These calculated values have been blurred a little, so none is exact

wurtzite AlN, S at a N site paired with S in place of one N atom | approximate HSE06 | fixed-charge binding energy for S_N(+1) + S_N(+1) → S_N–S_N(+2): -0.56 eV
antiferrodistortive SrTiO3, vacancy left by a missing O atom directly beside substitutional La on the Sr site | approximate HSE06 (remark: sensitive to the host's soft mode; the perfect host can distort, which the reference lacks) | binding energy associated with La_Sr(+1) + v_O(+2) → La_Sr–v_O(+3): 0.19 eV
β-Ga2O3, S substituting for O adjacent to Li on the Ga sublattice | approximate HSE06 | neutral-state association energy: 2.19 eV
4H-SiC, B on Si's site next to a vacancy of Si | approximate HSE06 (remark: B_Si–v_Si(0) can rearrange into a lower defect; B_Si–v_Si can rearrange into a lower defect; v_Si can rearrange into a lower defect) | binding energy (positive if they attract) (B_Si(0) + v_Si(0) → B_Si–v_Si(0)): 0.93 eV
SnO2 (P42/mnm), K_int, q = +1, rutile | approximate r2SCAN | activation energy for migration (along [0 0 1]): 0.2 eV
litharge-type SnO, missing Sn atom beside Y in place of one Sn atom | approximate HSE06 | binding energy (positive if they attract) (between neutral defects): 1.32 eV
alpha-quartz SiO2 (P3221), As-on-Si substitution and the Mg_Si substitutional defect side by side | approximate HSE06 | energy of the 0/-1 transition below the conduction band bottom: 5.6 eV
wurtzite GaN, nearest-neighbour configuration of the B-on-Ga substitution and Mn substituting for Ga | approximate HSE06 | binding energy of the pair in charge state +1: 0.07 eV
HfO2 (Pca21), Sr on Hf's site next to Y on Hf's site | approximate HSE06 | binding energy in the neutral charge state: 0.7 eV
2H-MoS2 (P63/mmc), selenium atom occupying a sulfur site paired with titanium at a molybdenum site | approximate HSE06 | binding energy associated with Se_S(0) + Ti_Mo(-2) → Se_S–Ti_Mo(-2): 0.25 eV
GaP, S substituting P and migrating via a P vacancy in the +2 charge state, zinc-blende | approximate HSE06 (remark: The guest and the vacancy have formal charges of one sign, so they may repel, and be kept together only by the definition) | migration barrier (in all three dimensions): 2.34 eV
TiO2 (I41/amd), Ru migration by the interstitial mechanism, anatase, charge +2 | approximate r2SCAN | hopping barrier for long-range diffusion (in all three dimensions): 1.2 eV
Si2N2O (Cmc21), phosphorus in place of one silicon atom | approximate HSE06 (remark: some electrons of P_Si(-3) may be the host's own) | ε(-1/-3) referenced to the valence band edge: 6.17 eV
ZnSe (F-43m), Sc_Zn bound to a nearest-neighbour Zn vacancy in the -1 charge state, zinc-blende | approximate r2SCAN | long-range migration barrier (in all three dimensions): 1.13 eV
bulk hexagonal BN, Mg atom occupying a B site beside a C atom occupying a N site | approximate HSE06 | E_C − ε(+1/0): 4.57 eV
silicon, Te_Si substitutional defect paired with the Bi-on-Si substitution at nearest-neighbour distance | approximate HSE06 | ε(+3/+1) measured down from the conduction band edge: 0.55 eV